Surrogate-model predictions

Task: estimate the ML-r2SCAN+rVV10 result for a film of cubic NiMnSb(111) on hexagonal TaSi2(0001).
Answer: work of separation W_sep 3.3 J/m^2

Q: What does ML-r2SCAN+rVV10 give for a film of cubic ScPt3(111) on trigonal GaPO4(0001) (remark: this method failed a lab check: work of separation)?
A: The work of separation W_sep is 2.2 J/m^2.